ML-r2SCAN with HSE06 band edges predicts that RhSb on a F-terminated diamond(111) substrate (remark: this method failed a lab check) has a hole Schottky barrier of 4.19 eV.
ML-r2SCAN with HSE06 band edges predicts that IrSn on an In<sub>2</sub>AsP(110) substrate (remark: this method failed a lab check) has a hole Schottky barrier of 0.75 eV.
ML-r2SCAN with HSE06 band edges gives AuGa2 on diamond(001) (remark: this method failed a lab check) a hole Schottky barrier of 0.73 eV.
ML-r2SCAN with HSE06 band edges predicts that YAu on a diamond(110) substrate (remark: this method failed a lab check) has a hole Schottky barrier of 1.06 eV.
ML-r2SCAN with HSE06 band edges predicts that vanadium aluminum carbide on a diamond(001) substrate (remark: this method failed a lab check) has a hole Schottky barrier of 1.27 eV.
ML-r2SCAN with HSE06 band edges predicts that divanadium hydride on an O-terminated diamond(001) substrate (remark: this method failed a lab check) has a hole Schottky barrier of 2.21 eV.
ML-r2SCAN with HSE06 band edges predicts that YNi<sub>5</sub> on a silicon(110) substrate (remark: this method failed a lab check) has a hole Schottky barrier of 0.61 eV.
ML-r2SCAN with HSE06 band edges gives ScNiGa<sub>2</sub> on a silicon(001) substrate, with interfacial As (remark: this method failed a lab check) a hole Schottky barrier of 0.94 eV.